{"compound": "Mn2MoRu", "space_group": "F-43m", "method": "ML-DFT (r2SCAN)", "remark": "probably metallic, and in good metals electrons carry most of the heat", "minimum lattice thermal conductivity [W/(m K)]": 1.00}
{"compound": "CoGa(110) on Nb2AlC(10-10)", "method": "ML-r²SCAN+rVV10", "contact potential [eV]": 0.80}